Machine-learning estimates, not calculations

Crystal  Functional  Remark  Work of separation [J/m²]
Pnma TiB(101) on R-3m KLuS2(10-11)  ML-predicted r2SCAN+rVV10  this method failed a lab check: work of separation  1.5
Ibam Ba2ZnBi2 (010)/Fm-3m BaTe (100)  ML-predicted r2SCAN+rVV10  -  0.7
Be (0001)/MoSi2 (101) interface  ML-predicted r2SCAN+rVV10  this method has passed no lab check, and failed one on pairs that react  2.9
Fm-3m HoAs (100)/P4_2/mnm RuO2 (110)  ML-predicted r2SCAN+rVV10  -  2.4
P6_3/mmc CrSb (10-10)/Pnma BaCO3 (001)  ML-predicted r2SCAN+rVV10  this method failed a lab check: work of separation  0.3
P2_1/m ZrTe3 (001)/I4/mmm In (101)  ML-predicted r2SCAN+rVV10  -  0.6
R-3c AlF3 (01-12)/Fddd Ag2SO4 (011)  ML-predicted r2SCAN+rVV10  -  0.3
P2_13 CoSi (100)/P6_3/mmc AuSn (0001)  ML-predicted r2SCAN+rVV10  -  2.4
Hf (0001)/SrHfO3 (001) interface  ML-predicted r2SCAN+rVV10  this method failed a lab check: a work of adhesion's change between two substrates  2.2
I4/mmm Bi2O2Te (103)/R-3m LaCuO2 (01-12)  ML-predicted r2SCAN+rVV10  -  0.8
Fm-3m HoTe (100)/Pnma Cr3C2 (101)  ML-predicted r2SCAN+rVV10  -  2.3
C2/c BiVO4(010) on Pnma Sr3SiO(010)  ML-predicted r2SCAN+rVV10  -  1.6
I4_1/amd ThCl4 (001)/Fm-3m MgSe (100)  ML-predicted r2SCAN+rVV10  -  0.5
Pm-3m NiAl(111) on I4/mcm Ni2B(110)  ML-predicted r2SCAN+rVV10  -  5.3
Fm-3m Fe3Si (111)/P6_322 Ni3N (0001)  ML-predicted r2SCAN+rVV10  -  4.6
Sn (100)/IrO2 (100) interface  ML-predicted r2SCAN+rVV10  this method has passed no lab check, and failed one on pairs that react  2.3
Fm-3m PrH2 (111)/R-3m Bi4Se3 (0001)  ML-predicted r2SCAN+rVV10  -  1.2
P4/mmm CuAu (101)/R-3m RbHoSe2 (0001)  ML-predicted r2SCAN+rVV10  this method failed a lab check: work of separation  0.3
Fm-3m Ag(111) on Cmcm TaB(010)  ML-predicted r2SCAN+rVV10  -  3.2
C2/m TiO (001)/Fm-3m Yb (111)  ML-predicted r2SCAN+rVV10  -  2
P-6m2 NbN (10-10)/I4/mmm ZrH2 (101)  ML-predicted r2SCAN+rVV10  -  2.7
Pmmn Cu3Ge (001)/P6/mmm YCu5 (10-10)  ML-predicted r2SCAN+rVV10  -  3.2
P4_2/mnm RuO2 (100)/I4/mmm MoSi2 (001)  ML-predicted r2SCAN+rVV10  -  3
I4/mcm Ta2Ni(211) on Fm-3m LiBr(100)  ML-predicted r2SCAN+rVV10  this method failed a lab check: work of separation  0.7
C2/m Sr2Ru3O10(10-1) on I-42m Cu2CdSnS4(001)  ML-predicted r2SCAN+rVV10  this method failed a lab check: work of separation  0.8
P-3m1 BaMg2P2 (0001)/P4_2/nmc ZrO2 (100)  ML-predicted r2SCAN+rVV10  -  1.7
Pm-3m MgPd (111)/Pm-3m Ni3Ge (111)  ML-predicted r2SCAN+rVV10  -  3
Pm-3m MgAu (100)/Pm-3m CoGa (110)  ML-predicted r2SCAN+rVV10  -  2.5
Fm-3m Co2FeAl (110)/Fm-3m Rh (100)  ML-predicted r2SCAN+rVV10  -  4.9
Pm-3n Nb3Au (100)/Pnma HfSi (210)  ML-predicted r2SCAN+rVV10  -  3.9
P6_3/mmc TlInS2 (10-12)/P6_3/mmc YSF (10-10)  ML-predicted r2SCAN+rVV10  -  0.8
P2_1 HfZrO4 (001) [ferroelectric hafnia (100)]/R-3m BaSiF6 (10-10)  ML-predicted r2SCAN+rVV10  -  0.5